Approximate values: calculated results with some random noise added.

For the migration energy barrier along the [0 0 1] direction for diffusion of interstitial aluminum in rutile SnO2 (triply positive), the approximate r2SCAN meta-GGA value is 0.85 eV.
Approximate r2SCAN meta-GGA puts the solute-vacancy binding energy (positive = attractive) for the germanium–vacancy pair moving on the platinum sublattice in fcc Pt at 0.13 eV.
The approximate HSE06 hybrid DFT data give the migration energy (E_m) for three-dimensional transport for diffusion of interstitial nitrogen in zinc blende GaP (singly negative) as 2.2 eV.
The approximate r2SCAN meta-GGA change in band lineup (In0.5Al0.5P minus In0.5Ga0.5P) for Bi in place of P at the interface of In0.5Al0.5P on In0.5Ga0.5P(001) (1.55×10¹⁴ per cm²) is 0.00 eV.
What does approximate r2SCAN with HSE06 band edges give for the n-type Schottky barrier of YAu on BAs(110) (remark: this method failed its lab check)? about 1.3 eV.
The value we adopt for the approximate r2SCAN+rVV10 unrelaxed work of separation W_sep of monolayer WSe2 on RuAl(110) is 0.73 J m-2.
Evaluating the (+/0) donor level above the valence band for the (Be(Al) + Ti(Al)) complex in w-AlN with approximate HSE06 hybrid DFT gives about 0.62 eV.
The approximate r2SCAN meta-GGA prediction for the ΔE relative to the closest pair (lowest found, q = -1, d = 3.92 Å) of the (Al(Ga) + N(O)) complex in ZnGaInO4 (P2/m, alloy in an ordered configuration) is about -0.06 eV.
The approximate r2SCAN meta-GGA result for the migration energy (E_m) for three-dimensional transport of diffusion of interstitial hafnium in anatase TiO2 (net charge +4) is about 1.35 eV.
Turning to the Sr0.5Pb0.5Zr0.25Hf0.75O3/bismuth scandate heterojunction on LaInO3(001), the approximate dielectric-dependent hybrid + spin-orbit coupling valence band discontinuity ΔE_v (positive if higher in Sr0.5Pb0.5Zr0.25Hf0.75O3) amounts to 0.08 eV.
For the change in band lineup (In0.5Al0.5As minus In0.5Ga0.5As) of B_Al, B_Ga or B_In at the In0.5Al0.5As/In0.5Ga0.5As(001) interface (0.72×10¹⁴ atoms/cm²), approximate r2SCAN meta-GGA yields 0.02 eV.
Within approximate r2SCAN meta-GGA, the upper limit of the migration energy for three-dimensional diffusion for diffusion of interstitial zirconium in zircon-type HfSiO4 (doubly positive) comes to about 2.67 eV.
For the (C(O) + Ta(Hf)) complex in m-HfO2 (remark: C_O–Ta_Hf(+7) may not be converged), approximate HSE06 hybrid DFT gives the metastable (7+/6+) transition level below the conduction band as about 4.07 eV.
Modelling monolayer ZrSe3 on graphite with approximate r2SCAN+rVV10, one finds that the unrelaxed work of separation W_sep is 0.45 J m-2.
Density functional theory with approximate r2SCAN+rVV10 with HSE06 band edges puts the p-type Schottky barrier for 1L molybdenum disulfide/Pt3Sn (111) (remark: this method failed a lab check: a barrier's change between two contacts, against spectra) at 1.5 eV.
Q: What is the approximate HSE06 hybrid DFT metastable (4−/5−) transition level above the valence band for the (Al(Hf) + Ti(Hf)) complex in polar orthorhombic HfO2 (Pca21)? A: about 6.0 eV.
The approximate r2SCAN+rVV10 with HSE06 band edges conduction band discontinuity ΔE_c (positive if higher in YSF) for tetragonal barium titanate (110) covered by hexagonal yttrium fluorosulfide (10-10) is about 2.3 eV.
